Estimates for ideal, clean interfaces

rhombohedral Sr₃P₂O₈ (0001) covered by hexagonal Nb₅N₆ (0001); surrogate r2SCAN+rVV10 (remark: this method failed a lab check: work of separation); W_sep 2.35 J m-2
TiO₂ (101) [I4₁/amd] covered by orthorhombic MgGeN₂ (010); surrogate r2SCAN+rVV10; W_sep 1.12 J m-2
cubic HoTe (100) covered by marcasite-type CuSe₂ (101); surrogate r2SCAN+rVV10; W_sep 1.39 J m-2
monoclinic Lu₂SiO₅ (201̄) covered by rock-salt MgO (100); surrogate r2SCAN+rVV10; W_sep 1 J m-2
cubic CdS (110) covered by A15 Nb₃Te (110); surrogate r2SCAN+rVV10 (remark: this method failed a lab check: work of separation); W_sep 2.42 J m-2
NaTl-type LiGa (111) covered by fcc Cu (110); surrogate r2SCAN+rVV10; W_sep 1.94 J m-2
tetragonal FeGa₃ (101) covered by hexagonal Cd (101̄1); surrogate r2SCAN+rVV10 (remark: this method failed a lab check: work of separation); W_sep 1.88 J m-2
cubic Mg₂Ge (110) covered by B2 TiTc (110); surrogate r2SCAN+rVV10 (remark: this method failed a lab check: work of separation); W_sep 3.09 J m-2
tetragonal CrO₂ (101) covered by CsCl-type HoHg (111); surrogate r2SCAN+rVV10; W_sep 4.31 J m-2
rhombohedral RbLuO₂ (101̄4) covered by hexagonal CdS (112̄0); surrogate r2SCAN+rVV10; W_sep 0.68 J m-2
tetragonal Sn (100) covered by hexagonal Ti₂AlC (0001); surrogate r2SCAN+rVV10; W_sep 3.28 J m-2
NiAl (110) in contact with B-terminated MgB₂ (0001); surrogate r2SCAN+rVV10 (remark: this method has passed no lab check, and failed one on pairs that react); W_sep 4.08 J m-2
cubic FeS₂ (100) covered by cubic CsPbCl₃ (100); surrogate r2SCAN+rVV10; W_sep 0.62 J m-2
Immm Nb3B4(001) on Pnma YCuS2(100); surrogate r2SCAN+rVV10 (remark: this method failed a lab check: work of separation); W_sep 1.65 J m-2
WC-type ZrTe (112̄0) covered by hexagonal Hf₂S (0001); surrogate r2SCAN+rVV10; W_sep 2.47 J m-2
antifluorite Ir₂P (110) covered by cubic BaMoO₃ (100); surrogate r2SCAN+rVV10; W_sep 2.09 J m-2